Crystal, Symmetry, Case, Functional, Remark, Result
AgGeLa₃S₇, #173, "(112̄0)-oriented surface, from the bulk band edges", ML-r²SCAN, -, ionization potential 4.7 eV
Ca2BiHfO6, R3, -, ML-G0W0 with spin-orbit coupling, -, estimated E_gap 1.9 eV
BaMg6In2Fe2Pd, P4/mmm, -, ML-r²SCAN, -, shear modulus 28 GPa
"amorphous boron niobium lanthanum oxide (Nb/(B+Nb+La) = 0.21, La/(B+Nb+La) = 0.21)", -, -, ML-r²SCAN, a learned potential made the glass, zero-frequency dielectric constant 12